Machine-learning estimates, not calculations

| formula | space group | case | theory | remark | result |
|---|---|---|---|---|---|
| YOF | R-3m | W in interstitial configuration in charge state +2, rhombohedral | ML-estimated r2SCAN | - | diffusion barrier 2.04 eV |
| hexagonal La2O3 | P-3m1 | Mg_La-Ti_La pair | ML-predicted HSE06 | - | binding energy (positive if they attract) (Mg_La(+1) + Ti_La(+1) → Mg_La–Ti_La(+2)) 0.44 eV |
| bixbyite Sc2O3 | - | Ag substituting for Sc directly beside Zn occupying one Sc site | ML-HSE06 | shallow levels aren't counted | +2/+1 thermodynamic level below the CBM 5.5 eV |
| zinc-blende InP | - | Ga_P substitution paired with substitutional Li on the In sublattice | ML-predicted HSE06 | - | binding energy (positive if they attract) (between neutral defects) 2.22 eV |
| alpha-quartz SiO2 | P3221 | complex of Lu substituting for Si and substitutional Zr on the Si sublattice | ML-HSE06 | - | association energy for Lu_Si(0) + Zr_Si(0) → Lu_Si–Zr_Si(0) 0.37 eV |
| 3C-SiC | F-43m | O at an interstitial site and Li at a site normally held by Si on neighbouring sites | ML-predicted HSE06 | - | equilibrium binding energy at mid-gap 1.89 eV |
| wurtzite BeO | P63mc | complex of B at a Be site and Sr in place of one Be atom | ML-predicted HSE06 | shallow levels aren't counted | -1/-3 level, VBM-referenced 8.15 eV |
| HfZrO4 | Pc | 1NN complex of the Li_Zr substitutional defect with Al at a site normally held by Hf, an ordered alloy | ML-HSE06 | - | neutral complex dissociation energy 1.33 eV |
| InGaZnO4 | P2/m | La at a site normally held by Ga in the first coordination shell of the V_In defect, an ordered alloy | ML-HSE06 | shallow levels aren't counted | energy of the -1/-2 transition above the valence band top 1.54 eV |
| hexagonal GaN | - | Fe_Ga-Ga_i complex | ML-HSE06 | - | complex binding energy with E_F at the conduction band's bottom 1.95 eV |
| silicon | - | Ag interstitial with charge 0 | surrogate HSE06 | - | long-range migration barrier 0.42 eV |
| monoclinic HfO2 | P21/c | 1NN complex of interstitial Fe with Si substituting for Hf | ML-estimated HSE06 | shallow levels aren't counted | energy of the +4/+3 transition above the valence band top 1.01 eV |
| BN | F-43m | complex of niobium substituting for boron and a nitrogen vacancy | ML-predicted HSE06 | - | reaction energy gain for Nb_B(0) + v_N(-1) → Nb_B–v_N(-1) 5.69 eV |
| θ-Al2O3 | C2/m | one Lu atom in place of a host Al atom immediately neighbouring Be substituting for Al | ML-predicted HSE06 | - | complex binding energy with E_F at the valence band's top 0.31 eV |
| zinc-blende SiGe | F-43m | oxygen at a germanium site paired with oxygen on the germanium site, an ordered alloy | ML-predicted HSE06 | shallow levels aren't counted | location of ε(+2/0) above the valence band edge 0.5 eV |
| rhombohedral LiTaO3 | - | Ge_i^+4 | ML-HSE06 | - | long-range migration barrier 2.49 eV |
| YF3 | Pnma | Au migration by the interstitial mechanism, orthorhombic, charge +2 | surrogate r2SCAN | - | diffusion barrier 1.69 eV |
| zinc-blende GaAs | - | substitutional Sn on the Ga site and the Mn-on-Ga substitution on neighbouring sites | surrogate HSE06 | - | stabilization energy of the pair in Mn_Ga(-1) + Sn_Ga(+1) → Mn_Ga–Sn_Ga(0) 0.32 eV |
| TiN | - | Nb_N + V_N complex, rock-salt | ML-r2SCAN | - | hopping barrier for long-range diffusion 4.33 eV |
| tetragonal SrTiO3 | - | W on Ti's site next to Y on Sr's site | ML-HSE06 | shallow levels aren't counted | +2/+1 charge-state transition energy above the VBM 3.26 eV |
| bulk 2H-WSe2 | - | Re_W-Fe_i complex | estimated HSE06 | shallow levels aren't counted | ε(+1/0) above the valence band maximum 1.26 eV |
| zinc-blende ZnSe | - | 1NN complex of Si on the Se sublattice with the Be_i defect | ML-HSE06 | - | binding energy, neutral complex from neutral partners 3.98 eV |
| zircon, ZrSiO4 | - | interstitial Hf atoms [+2] | estimated r2SCAN | - | activation energy for migration 0.52 eV |
| SnO | P4/nmm | interstitial K atom with charge +1, tetragonal | estimated r2SCAN | - | activation energy for migration 0.49 eV |
| beta-Ga2O3 | C2/m | Ca at a Ga site next to Ni on the Ga site | ML-estimated HSE06 | - | energy gain upon Ca_Ga(-1) + Ni_Ga(+1) → Ca_Ga–Ni_Ga(0) 0.63 eV |
| wurtzite ZnO | P63mc | Ca_Zn-Cl_i pair | ML-HSE06 | - | binding energy in the neutral charge state 0.22 eV |
| 2H-WS2 | P63/mmc | complex of substitutional beryllium on the tungsten sublattice and calcium on the tungsten site | surrogate HSE06 | - | stabilization energy of the pair in Be_W(-1) + Ca_W(-1) → Be_W–Ca_W(-2) 1.11 eV |
| bulk 2H-MoS2 | - | Ta_Mo-Ti_Mo complex | ML-HSE06 | - | binding energy of the neutral pair -0.04 eV |
| GaSb | F-43m | vacancy-mediated Mn_Ga (V_Ga partner) in the 0 charge state, zinc-blende | surrogate r2SCAN | - | long-range migration barrier 1.39 eV |
| LaAlO3 | R-3c | interstitial Ge diffusion, rhombohedral, charge +4 | estimated r2SCAN | - | migration energy 1.74 eV |
| anatase TiO2 | - | substitutional C on the Ti sublattice next to a Ni interstitial | estimated HSE06 | - | binding energy (positive if they attract) (Fermi level at mid-gap) 0.91 eV |
| rutile GeO2 | - | one Mn atom in an interstitial position paired with a single Mn interstitial at nearest-neighbour distance | surrogate HSE06 | - | binding energy (positive if they attract) (Fermi level at the valence band's top) -3.36 eV |